Rough figures, taken from calculations and perturbed at random.

We consider diffusion of the Ti_Zn-V_Zn complex in zinc-blende SZn (F-43m, q = 0), for which the approximate r2SCAN highest TS energy among impurity hops is about 1.15 eV.
For Cr migration by the vacancy mechanism in TaC (Fm-3m, rock-salt, on Ta's site, paired with a vacancy of Ta) (remark: The lowest form has the vacancy as far from the guest as the definition allows, so they may repel, and be kept together only by the definition), approximate r2SCAN gives the highest TS energy among impurity hops as 3.3 eV.
Density functional theory with approximate r2SCAN puts the highest TS energy among impurity hops for diffusion of the P_Te-V_Te complex in zinc-blende TeZn (F-43m, q = +1) at about 2.6 eV.
What does approximate HSE06 give for the highest TS energy among impurity hops of diffusion of the Sc_Zr-V_Zr complex in monoclinic O2Zr (P21/c, q = -5) (remark: The guest and the vacancy have formal charges of one sign, so they may repel, and be kept together only by the definition)? about 2.6 eV.
The approximate r2SCAN number for the highest TS energy among impurity hops of Mg migration by the vacancy mechanism in Ir (Fm-3m, fcc, on Ir's site, paired with a vacancy of Ir) is about 0.54 eV.
At the approximate r2SCAN level, the highest TS energy among impurity hops for diffusion of the Si_Y-V_Y complex in rhombohedral FOY (R-3m, q = -2) is about 2.44 eV.
Approximate HSE06 predicts the highest TS energy among impurity hops for diffusion of the Cl_O-V_O complex in garnet Al5O12Y3 (Ia-3d, q = +1) (remark: At the highest saddle the closed shell isn't the lowest electronic state) to be 2.94 eV.
What does approximate HSE06 give for the highest TS energy among impurity hops of B migration by the vacancy mechanism in In2O3 (Ia-3, bixbyite, on In's site, paired with a vacancy of In, charge -3)? 2.04 eV.
[approximate r2SCAN] The highest TS energy among impurity hops for Si migration by the vacancy mechanism in Ti (P63/mmc, hcp, on Ti's site, paired with a vacancy of Ti) is about 1.2 eV.
For the highest TS energy among impurity hops for diffusion of the Ti_Zr-V_Zr complex in rock-salt NZr (Fm-3m) (remark: The lowest form has the vacancy as far from the guest as the definition allows, so they may repel, and be kept together only by the definition), the approximate r2SCAN value is about 3.43 eV.
The value we adopt for the approximate r2SCAN highest TS energy among impurity hops of diffusion of the Bi_Si-V_Si complex in 4H-CSi (P63mc, q = -2, unpaired electrons: 1) is about 1.4 eV.
Property: highest TS energy among impurity hops; system: Zn migration by the vacancy mechanism in Ru (P63/mmc, hcp, on Ru's site, paired with a vacancy of Ru); approximate r2SCAN value: about 0.80 eV.
The short answer is that the approximate r2SCAN highest TS energy among impurity hops for diffusion of the In_Al-V_Al complex in fcc Al (Fm-3m) is 0.69 eV.
This section concerns diffusion of the Mg_Zn-V_Zn complex in zinc-blende SZn (F-43m, q = -2), whose highest TS energy among impurity hops in approximate HSE06 is about 0.65 eV.
If approximate HSE06 is used for diffusion of the Sn_Ca-V_Ca complex in fluorite-type CaF2 (Fm-3m, q = 0), the resulting highest TS energy among impurity hops is about 1.27 eV.
Next is diffusion of the N_As-V_As complex in zinc-blende AlAs (F-43m, q = -1), where approximate r2SCAN puts the highest TS energy among impurity hops at about 1.96 eV.
